Estimates for ideal, clean interfaces

Within surrogate r²SCAN+rVV10, cubic HfN(100) on a hexagonal AuSn(10-10) substrate is found to have a work of separation of 1.49 J/m².

Within surrogate r²SCAN+rVV10, cubic TiRu(100) on a cubic K2PdCl6(100) substrate (remark: this method failed a lab check: work of separation) is found to have a work of separation of 1.19 J/m².

P4/mbm Mo3B2(201) on Im-3m Na(110) was studied in surrogate r²SCAN+rVV10, where its work of separation equals 1.58 J/m².

Pbca HfO2(011) on Pmc21 AlGaN2(100) [wurtzite (11-20)] was studied in surrogate r²SCAN+rVV10, where its work of separation equals 2.07 J/m².

Within surrogate r²SCAN+rVV10, cubic HoS(100) on a cubic Pd(100) substrate is found to have a work of separation of 2.89 J/m².

Within surrogate r²SCAN+rVV10, tetragonal TaRu(111) on a hexagonal TaSi2(0001) substrate is found to have a work of separation of 4.75 J/m².

tetragonal ZrAl3(001) on a tetragonal HfO2(001) substrate was studied in surrogate r²SCAN+rVV10 (remark: this method failed a lab check: work of separation), where its work of separation equals 1.48 J/m².

Within surrogate r²SCAN+rVV10, cubic ScNi2(111) on a trigonal Sb2Te(0001) substrate is found to have a work of separation of 2.12 J/m².

Within surrogate r²SCAN+rVV10, cubic ScNi2(110) on a cubic BaSnO3(110) substrate (remark: this method failed a lab check: work of separation) is found to have a work of separation of 3.2 J/m².

P63/mmc Mg(10-11) on R3m InSe(0001) was studied in surrogate r²SCAN+rVV10 (remark: this method failed a lab check: work of separation), where its work of separation equals 0.38 J/m².

trigonal Ti2O(10-10) on a cubic YPd3(111) substrate was studied in surrogate r²SCAN+rVV10, where its work of separation equals 4.19 J/m².

trigonal Ti2O(10-10) on a cubic Rb2Se(111) substrate was studied in surrogate r²SCAN+rVV10 (remark: this method failed a lab check: work of separation), where its work of separation equals 1.06 J/m².

cubic ZnS(110) on a cubic K3AuO(110) substrate was studied in surrogate r²SCAN+rVV10, where its work of separation equals 0.51 J/m².

Within surrogate r²SCAN+rVV10, rhombohedral MgCN2(11-20) on a tetragonal K2HgO2(110) substrate is found to have a work of separation of 0.73 J/m².

cubic FeCo(110) on an orthorhombic ScGe2(021) substrate was studied in surrogate r²SCAN+rVV10, where its work of separation equals 3.08 J/m².

Within surrogate r²SCAN+rVV10, cubic TbAs(100) on a cubic LiAlGe(110) substrate (remark: this method failed a lab check: work of separation) is found to have a work of separation of 1.11 J/m².

cubic LiTl(110) on a tetragonal WSi2(001) substrate was studied in surrogate r²SCAN+rVV10, where its work of separation equals 1.76 J/m².

Within surrogate r²SCAN+rVV10, TaN(11-20) (P-62m) on a tetragonal Ba3In2O6(001) substrate (remark: this method failed a lab check: work of separation) is found to have a work of separation of 1.52 J/m².

Within surrogate r²SCAN+rVV10, hexagonal TiB2(0001) on a cubic NaF(100) substrate (remark: this method failed a lab check: work of separation) is found to have a work of separation of 0.52 J/m².

Within surrogate r²SCAN+rVV10, orthorhombic NiGe(001) on a tetragonal ZnCN2(100) substrate (remark: this method failed a lab check: work of separation) is found to have a work of separation of 0.52 J/m².

cubic MgAu(111) on a cubic GaAs(111)A substrate was studied in surrogate r²SCAN+rVV10 (remark: this method failed a lab check: work of separation), where its work of separation equals 1.58 J/m².

Within surrogate r²SCAN+rVV10, tetragonal W5Si3(110) on an orthorhombic BaPd(010) substrate is found to have a work of separation of 1.81 J/m².

monoclinic Pt6Si5(001) on a cubic ZnSe2(110) substrate was studied in surrogate r²SCAN+rVV10 (remark: this method failed a lab check: work of separation), where its work of separation equals 1.44 J/m².

hexagonal SrPd5(10-10) on an orthorhombic TiSi(001) substrate was studied in surrogate r²SCAN+rVV10, where its work of separation equals 3.73 J/m².